ML-r2SCAN+U+rVV10 predicts that C4H8CuN2O6 (P21/c) has a magnetic moment of 0.017 μB per atom.
ML-r2SCAN gives Ba8Hf2Au (No. 12) a magnetic moment of 0.003 μB per atom.
ML-rev-vdW-DF2 predicts that BaAs (No. 189) has a magnetic moment of 0.000 μB per atom.
ML-r2SCAN gives Hf2Ni2InAs (No. 107) a magnetic moment of 0.000 μB per atom.
ML-r2SCAN gives Sc3AgN (No. 221) a magnetic moment of 0.202 μB per atom.
ML-r2SCAN+rVV10 gives Pd22Ge7S4 (No. 38) a magnetic moment of 0.000 μB per atom.
ML-r2SCAN gives PbCdZr2O7 (No. 74) a magnetic moment of 0.000 μB per atom.
ML-r2SCAN predicts that K3RbCu2P4O14 (P-1) has a magnetic moment of 0.001 μB per atom.